# Surrogate-model predictions for possibly hypothetical materials (not calculations)

formula  theory  remark  result
glassy Sr0.39Al0.38Ta0.23O0.9N0.423  ML-HSE06 hybrid DFT  a learned potential made the glass  predicted electronic gap counting tail states 3.71 eV
glassy Si55As6Sb20Te19 (at.%)  ML-HSE06 hybrid DFT  a learned potential made the glass  predicted band gap excluding tail states 1.53 eV
amorphous Sb87Sr13 oxynitride with 13% N  ML-HSE06 hybrid DFT  a learned potential made the glass  predicted electronic gap counting tail states 3.02 eV
glassy Ge33As9S58 (at.%)  ML-HSE06 hybrid DFT  a learned potential made the glass  predicted band gap excluding tail states 2.61 eV
glassy Ga8As21Te71 (at.%)  ML-HSE06 hybrid DFT  a learned potential made the glass  predicted band gap excluding tail states 1.26 eV
glassy (SiO2)0.889(La2O3)0.083(Al2O3)0.028  ML-r2SCAN meta-GGA  a learned potential made the glass  predicted electronic gap counting tail states 4.51 eV
amorphous Mg57Si31Ta6Ti6 oxide  ML-r2SCAN meta-GGA  a learned potential made the glass  predicted electronic gap counting tail states 3.58 eV
glassy Ge21Sb15Se60S4 (at.%)  ML-HSE06 hybrid DFT  a learned potential made the glass  predicted band gap excluding tail states 2.27 eV
glassy (TeO2)0.824(Ta2O5)0.176  ML-HSE06 hybrid DFT  a learned potential made the glass  predicted electronic gap counting tail states 3.58 eV
glassy (Al2O3)0.408(SiO2)0.4(Y2O3)0.192  ML-r2SCAN meta-GGA  a learned potential made the glass  predicted electronic gap counting tail states 4.45 eV
glassy Ga9Ge23Si7Se39S22 (at.%)  ML-r2SCAN+D3  a learned potential made the glass  predicted band gap excluding tail states 1.92 eV
glassy (MgO)0.671(Al2O3)0.22(TiO2)0.11  ML-HSE06 hybrid DFT  a learned potential made the glass  predicted electronic gap counting tail states 4.64 eV